# Learned estimates of DFT results for materials that may not exist (not simulated directly)

Calculations on KHgF3(100)/monoclinic BiVO4(010) with ML-r2SCAN+rVV10 with HSE06 band edges yield a conduction band offset of KHgF3 with respect to BiVO4 of -1.05 eV.
Calculations on CeO2(110)/AgCoO2(10-10) with ML-r2SCAN+rVV10 with HSE06 band edges yield a conduction band offset of CeO2 with respect to AgCoO2 of -0.07 eV.
With ML-r2SCAN+rVV10 with HSE06 band edges, we obtain for TaVO5(101)/Xe(111), fit 2 a conduction band offset of TaVO5 with respect to Xe of -4.43 eV.
With ML-r2SCAN+rVV10 with HSE06 band edges, we obtain for SrCaSn(001)/RbHoO2(0001) (remark: 4f levels left out) a conduction band offset of SrCaSn with respect to RbHoO2 of -3.92 eV.
With ML-r2SCAN+rVV10 with HSE06 band edges, we obtain for c-BN(110)/Rb2S5(001) a conduction band offset of BN with respect to Rb2S5 of 1.19 eV.
Calculations on YScO3(001)/Te(10-10) with ML-r2SCAN+rVV10 with HSE06 band edges yield a conduction band offset of YScO3 with respect to Te of 3.79 eV.
Calculations on KLaO2(10-14)/WSe2(0001) with ML-r2SCAN+rVV10 with HSE06 band edges yield a conduction band offset of KLaO2 with respect to WSe2 of 3.52 eV.
Calculations on BaO(100)/AlGaN2(100) [wurtzite (11-20)] with ML-r2SCAN+rVV10 with HSE06 band edges yield a conduction band offset of BaO with respect to AlGaN2 of -2.13 eV.
Calculations on F-43m GaAs(100) on P-3m1 BaMg2Sb2(0001) with ML-r2SCAN+rVV10 with HSE06 band edges yield a conduction band offset of GaAs with respect to BaMg2Sb2 of 0.30 eV.
Calculations on P213 FeSi(100) on Fd-3m MgSc2S4(110) with ML-r2SCAN+rVV10 with HSE06 band edges yield a conduction band offset of FeSi with respect to MgSc2S4 of 0.09 eV.
Calculations on Fm-3m NaI(100) on I222 Ag2BaSnSe4(001) with ML-r2SCAN+rVV10 with HSE06 band edges yield a conduction band offset of NaI with respect to Ag2BaSnSe4 of 1.92 eV.
With ML-r2SCAN+rVV10 with HSE06 band edges, we obtain for SrIn2P2(10-10)/AgI(110) a conduction band offset of SrIn2P2 with respect to AgI of 0.67 eV.